Q: What does ML-r²SCAN give for GaIrCoV (space group #216)?
A: The average sound velocity is 2.99 km s⁻¹.

Q: What does ML-r²SCAN give for TaTiCuO5 (space group #14)?
A: The average sound velocity is 2.77 km s⁻¹.

Q: What does ML-r2SCAN+U give for Rh3FeCu2O7 (space group #6)?
A: The average sound velocity is 3.02 km s⁻¹.

Task: estimate the ML-r²SCAN result for CuRh2Li3Y3 (space group #189).
Answer: average sound velocity 2.32 km s⁻¹

Task: estimate the ML-r²SCAN result for Sn2Mg3HfSr3Ge3 (space group #12).
Answer: average sound velocity 2.85 km s⁻¹

Task: estimate the ML-r2SCAN+rVV10 result for Si2H9N4O4P (space group #9).
Answer: average sound velocity 2.69 km s⁻¹

Task: estimate the ML-r²SCAN result for ordered NiGe0.75Sn0.25 (space group #11).
Answer: average sound velocity 3.06 km s⁻¹

Task: estimate the ML-r²SCAN result for PdIrLaP2 (space group #44).
Answer: average sound velocity 2.91 km s⁻¹

Q: What does ML-r²SCAN give for Zn40La9Ba6 (space group #71)?
A: The average sound velocity is 2.11 km s⁻¹.

Q: What does ML-r2SCAN+U give for Sn2CoBaF8 (space group #1)?
A: The average sound velocity is 2.00 km s⁻¹.

Q: What does ML-r2SCAN+U give for VOBrCl (space group #5)?
A: The average sound velocity is 2.39 km s⁻¹.

Task: estimate the ML-r²SCAN result for Sr3BiAg2O7 (space group #47).
Answer: average sound velocity 2.97 km s⁻¹

Q: What does ML-r²SCAN give for Co4Ga3AlBa (space group #189)?
A: The average sound velocity is 2.73 km s⁻¹.

Q: What does ML-r2SCAN+U give for Co2GaAlBaO7 (space group #14)?
A: The average sound velocity is 3.63 km s⁻¹.

Task: estimate the ML-r²SCAN result for Ta5Mo4Ir (space group Ibam).
Answer: average sound velocity 2.99 km s⁻¹

Q: What does ML-r²SCAN give for Sn8CrTiZr6 (space group #13)?
A: The average sound velocity is 3.04 km s⁻¹.

Task: estimate the ML-r²SCAN result for PtNiF6 (space group #163).
Answer: average sound velocity 2.57 km s⁻¹

Q: What does ML-r²SCAN give for GaPd2MnC (space group #1)?
A: The average sound velocity is 2.68 km s⁻¹.

Task: estimate the ML-r²SCAN result for Hf3Rh3Pd2N (space group P-62m).
Answer: average sound velocity 2.52 km s⁻¹

Q: What does ML-r²SCAN give for Mg2HfO4 (space group C2/m)?
A: The average sound velocity is 3.76 km s⁻¹.

Task: estimate the ML-r²SCAN result for ScBIrGa (space group #47).
Answer: average sound velocity 3.24 km s⁻¹

Q: What does ML-r2SCAN+rVV10 give for SnMgBa2Te5 (space group #36)?
A: The average sound velocity is 1.78 km s⁻¹.

Q: What does ML-r²SCAN give for HfHgSb (space group #129)?
A: The average sound velocity is 1.71 km s⁻¹.

Task: estimate the ML-r2SCAN+rVV10 result for SnMnNiSe3 (space group #34).
Answer: average sound velocity 2.16 km s⁻¹

Task: estimate the ML-r2SCAN+rVV10 result for Sn3Sr9N2 (space group #164).
Answer: average sound velocity 2.64 km s⁻¹

Task: estimate the ML-r²SCAN result for Rh2Ca3Ba4 (space group #12).
Answer: average sound velocity 1.56 km s⁻¹

Task: estimate the ML-r²SCAN result for ZnCo2AgSn (space group P-4m2).
Answer: average sound velocity 2.52 km s⁻¹

Task: estimate the ML-r²SCAN result for Ga4Zn3NiZr2 (space group #115).
Answer: average sound velocity 3.03 km s⁻¹

Task: estimate the ML-r2SCAN+rVV10 result for C9H7BrCuI3O2 (space group #2).
Answer: average sound velocity 1.53 km s⁻¹

Q: What does ML-r2SCAN+rVV10 give for C20H18CdI2O10 (space group #2)?
A: The average sound velocity is 1.92 km s⁻¹.

Q: What does ML-r²SCAN give for Pt10Mg5Si16 (space group #216)?
A: The average sound velocity is 3.25 km s⁻¹.

Task: estimate the ML-r²SCAN result for Ga3Co8Mn4Ge (space group #166).
Answer: average sound velocity 3.84 km s⁻¹